A fitted model's guesses for real and hypothetical materials (not calculations)

With an ML model of a dielectric-dependent hybrid + spin-orbit coupling, we obtain for the junction between β-Ga₂O₃ and β-Al₀.₂₅Ga₁.₇₅O₃ (substrate: β-Al₁.₂₅In₀.₂₅Ga₀.₅O₃(001)) (remark: this method failed a lab check) a conduction band discontinuity ΔEc (positive if higher in the second layer) of 0.2 eV. With an ML model of a dielectric-dependent hybrid + spin-orbit coupling, we obtain for PbZrO3/BaSn0.25Ti0.75O3 on SrTiO3(001) (remark: this method failed a lab check) a conduction band discontinuity ΔEc (positive if higher in the second layer) of -0.6 eV. Calculations on the junction between SrZr₀.₅Sn₀.₅O₃ and PbHf₀.₅Ti₀.₅O₃ (substrate: NdGaO₃(001)) with an ML model of a dielectric-dependent hybrid + spin-orbit coupling (remark: this method failed a lab check) yield a conduction band discontinuity ΔEc (positive if higher in the second layer) of -2.1 eV. Calculations on the junction between SrTiO₃ and LaGa₀.₂₅Sc₀.₇₅O₃ (substrate: BaHf₀.₂₅Ti₀.₇₅O₃(001)) with an ML model of a dielectric-dependent hybrid + spin-orbit coupling (remark: this method failed a lab check) yield a conduction band discontinuity ΔEc (positive if higher in the second layer) of 2.7 eV. With an ML model of a dielectric-dependent hybrid + spin-orbit coupling, we obtain for the junction between SrSn₀.₂₅Ti₀.₇₅O₃ and NaSbO₃ (substrate: KTaO₃(001)) (remark: this method failed a lab check) a conduction band discontinuity ΔEc (positive if higher in the second layer) of -1.5 eV. Calculations on the junction between β-Al₁.₅Ga₀.₅O₃ and β-Al₀.₂₅In₀.₅Ga₁.₂₅O₃ (substrate: β-Al₀.₂₅In₀.₂₅Ga₁.₅O₃(010)) with an ML model of a dielectric-dependent hybrid + spin-orbit coupling (remark: this method failed a lab check) yield a conduction band discontinuity ΔEc (positive if higher in the second layer) of -1.7 eV. Calculations on the junction between AgTaO₃ and K₀.₅Na₀.₅SbO₃ (substrate: LaAl₀.₇₅Ga₀.₂₅O₃(001)) with an ML model of a dielectric-dependent hybrid + spin-orbit coupling (remark: this method failed a lab check) yield a conduction band discontinuity ΔEc (positive if higher in the second layer) of -1.5 eV. With an ML model of a dielectric-dependent hybrid + spin-orbit coupling, we obtain for the junction between β-Al₁.₂₅In₀.₂₅Ga₀.₅O₃ and β-AlIn₀.₂₅Ga₀.₇₅O₃ (substrate: β-Al₀.₂₅In₀.₂₅Ga₁.₅O₃(010)) (remark: this method failed a lab check) a conduction band discontinuity ΔEc (positive if higher in the second layer) of -0.1 eV.